ML-r²SCAN predicts that iron(III) tantalate (space group Cmme, #67) has a static relative permittivity of 43.9.
ML-r²SCAN gives AlNa₃O₃ (space group C2/m, #12) a static relative permittivity of 6.7.
ML-r²SCAN predicts that Ta₂Ba₂Te₂O₁₁ (space group C2/c, #15) has a static relative permittivity of 22.4.
ML-r²SCAN+U, with HSE06's ε∞ predicts that VCoO₃ (space group Pnma, #62) has a static relative permittivity of 29.8.
ML-r²SCAN gives BiMgO3 (space group R3) a static relative permittivity of 20.3.
ML-HSEsol gives AgAlSeS (space group R3̄, #148) a static relative permittivity of 7.7.
ML-r²SCAN+U and HSE06 predicts that MnZnSiO₄ (space group R3̄, #148) has a static relative permittivity of 7.4.
ML-r²SCAN+U and HSE06 gives Fe₃CrZn₂O₈ (space group R3̄, #148) a static relative permittivity of 13.2.
ML-r²SCAN predicts that W₃RbCsO₁₀ (space group I222, #23) has a static relative permittivity of 13.9.
ML-r²SCANh predicts that Sr2CdTeO6 (space group R-3) has a static relative permittivity of 15.5.
ML-r²SCAN+rVV10 gives In₂RaBa₂Se₈S₂ (space group R3̄m, #166) a static relative permittivity of 13.2.
ML-r²SCAN and r²SCAN+rVV10 gives TbBi₃Te₆ (space group P4̄2m, #111) a static relative permittivity of 55.9.
ML-r²SCAN predicts that TcYP₂O₉ (space group I4₁/amd, #141) has a static relative permittivity of 10.2.
ML-r²SCAN+U+rVV10 predicts that zirconium vanadate (space group R3̄, #148) has a static relative permittivity of 15.8.
ML-PBE0 predicts that Zr₂GeO₆ (space group P321, #150) has a static relative permittivity of 24.2.
ML-HSE predicts that BaSb₂O₄ (space group Ama2, #40) has a static relative permittivity of 13.1.
ML-r²SCAN predicts that VBa₂N₃ (space group Cmce, #64) has a static relative permittivity of 21.9.
ML-r²SCAN and r²SCAN+rVV10 gives SrHVO₃ (space group Cc, #9) a static relative permittivity of 16.2.
ML-r²SCAN+U, with HSE06's ε∞ gives ferric arsenate (space group Cmmm, #65) a static relative permittivity of 19.6.
ML-r²SCAN gives TbCaFr₂H₇ (space group P2₁2₁2₁, #19) a static relative permittivity of 10.1.
ML-r²SCAN gives AlZn₂NaTe₄ (space group I4̄2m, #121) a static relative permittivity of 9.7.
ML-r²SCAN and r²SCAN+rVV10 gives Pa₈Ba₄Se₃S₂₁ (space group Cmc2₁, #36) a static relative permittivity of 23.5.
ML-r²SCAN and r²SCAN+rVV10 gives InYBa₂Se₅ (space group Cmc2₁, #36) a static relative permittivity of 13.3.
ML-r²SCAN gives VSr₄Na₂O₄F₉ (space group C2/m, #12) a static relative permittivity of 8.4.